# Estimates from a network trained on simulations for materials that may not exist (not simulated directly)

ML-r²SCAN+rVV10 run on Ge₂Li₆Mn₃SiTe₁₂ [Pmn2₁, no. 31] finished: predicted band gap = 1.04 eV
ML-r²SCAN+rVV10 on a learned potential's paths run on stannite-type CdCu₂GeTe₄, Cuᵢ diffusion, ion charge: 1, path: the easiest finished: migration barrier = 0.24 eV
ML-r²SCAN with HSE06's shift run on a-Si₀.₈₆Zr₀.₁₄O₁.₅N₀.₃₃ (remark: a learned potential made the glass; this method failed a lab check) finished: predicted Tauc gap = 4.65 eV
ML-HSE06 + spin-orbit coupling run on ZnCdSe (Zn content 37.5%)–In₀.₂₅Al₀.₆₈₇₅Ga₀.₀₆₂₅P heterointerface, pseudomorphic on CdS₀.₆₂₅Se₀.₃₇₅(001) (remark: this method failed a lab check) finished: electron barrier from the first layer into the second = 0.39 eV